| Compound | Method | Valence band offset E_v(SiB3) − E_v(B) [eV] |
|---|---|---|
| Imma SiB3(110) on R-3m B(10-11) | ML-r2SCAN+rVV10 with HSE06 band edges | -0.9 |